Estimated by a model fitted to DFT

tetragonal SnO (P4/nmm), vanadium diffusing interstitially, charge state +1 / ML-estimated HSE / migration barrier: 0.91 eV
ZnS (F-43m), Si migration by the vacancy mechanism, zinc-blende, on Zn's site, paired with a vacancy of Zn, charge 0 / ML-predicted r²SCAN / migration barrier: 2.06 eV
rutile GeO2 (P4_2/mnm), Br diffusing interstitially, charge state +1 / estimated HSE / migration barrier: 0.67 eV
C54 TiSi2 (Fddd), vacancy-assisted diffusion of substitutional Au on Si sites / surrogate r²SCAN / migration barrier: 1.27 eV
bixbyite Sc2O3 (Ia-3), Co diffusing interstitially, charge state +2 / ML-predicted HSE / migration barrier: 1.58 eV
zircon-type HfSiO4 (I4_1/amd), Pd diffusing interstitially, charge state +4 / estimated r²SCAN / migration barrier: 1.21 eV
SiO2 (P3221), Re migration by the interstitial mechanism, α-quartz, charge +1 / surrogate r²SCAN / migration barrier: 1.41 eV
diamond-cubic C (Fd-3m), vacancy-assisted diffusion of substitutional Ga on C sites, charge state -1 / estimated HSE / migration barrier: 9.06 eV
zincblende GaP (F-43m), As diffusing interstitially, charge state -1 / ML-r²SCAN / migration barrier: 0.82 eV
zincblende ZnSe (F-43m), As diffusing interstitially, charge state +2 / surrogate r²SCAN / migration barrier: 0.79 eV
polar orthorhombic HfO2 (Pca2_1), Sc diffusing interstitially, charge state +3 / estimated HSE / migration barrier: 2.56 eV
SiC (F-43m), F migration by the vacancy mechanism, 3C, on Si's site, paired with a vacancy of Si, charge +1 / ML-predicted r²SCAN / migration barrier: 6.79 eV
monoclinic ZrO2 (P2_1/c), N diffusing interstitially, charge state -1 / ML-estimated HSE / migration barrier: 2.14 eV
β-Si3N4 (P6_3/m), Ti diffusing interstitially, charge state 0 / estimated HSE / migration barrier: 0.54 eV
Si (Fd-3m), Cr migration by the interstitial mechanism, diamond-cubic, charge +1 / ML-r²SCAN / migration barrier: 0.8 eV
fcc Rh (Fm-3m), vacancy-assisted diffusion of substitutional Cr on Rh sites / ML-estimated r²SCAN / migration barrier: 1.7 eV
BeO (P63mc), Ge migration by the interstitial mechanism, wurtzite, charge +2 / estimated r²SCAN / migration barrier: 1.67 eV
corundum Al2O3 (R-3c), Cu diffusing interstitially, charge state 0 / ML-r²SCAN / migration barrier: 1.51 eV
wurtzite ZnO (P6_3mc), Ti diffusing interstitially, charge state 0 / ML-predicted r²SCAN / migration barrier: 1.01 eV
zincblende BAs (F-43m), vacancy-assisted diffusion of substitutional Li on B sites, charge state +1 / ML-estimated r²SCAN / migration barrier: 3.02 eV
zincblende ZnTe (F-43m), vacancy-assisted diffusion of substitutional Nb on Zn sites, charge state +1 / ML-predicted HSE / migration barrier: 1.72 eV
diamond-cubic Ge (Fd-3m), Mg diffusing interstitially, charge state 0 / ML-estimated r²SCAN / migration barrier: 1.1 eV
fluorite-type CoSi2 (Fm-3m), vacancy-assisted diffusion of substitutional Au on Si sites / ML-r²SCAN / migration barrier: 1.77 eV
rutile SnO2 (P4_2/mnm), W diffusing interstitially, charge state +4 / estimated r²SCAN / migration barrier: 1.52 eV
WC-type TaN (P-6m2), vacancy-assisted diffusion of substitutional Fe on N sites / ML-estimated r²SCAN / migration barrier: 4.81 eV
bixbyite Y2O3 (Ia-3), Ba diffusing interstitially, charge state +2 / estimated r²SCAN / migration barrier: 1.81 eV
orthorhombic YF3 (Pnma), Fe diffusing interstitially, charge state +1 / estimated r²SCAN / migration barrier: 1.1 eV
orthorhombic Si2N2O (Cmc2_1), C diffusing interstitially, charge state 0 / ML-HSE / migration barrier: 2.02 eV
rhombohedral LiTaO3 (R3c), vanadium diffusing interstitially, charge state +2 / ML-r²SCAN / migration barrier: 2.22 eV
zincblende BN (F-43m), Pt diffusing interstitially, charge state +1 / ML-r²SCAN / migration barrier: 1.58 eV
zincblende GaSb (F-43m), F diffusing interstitially, charge state +1 / estimated r²SCAN / migration barrier: 0.87 eV
bulk 2H-MoS2 (P6_3/mmc), H diffusing interstitially, charge state +1 / ML-predicted HSE / migration barrier: 0.58 eV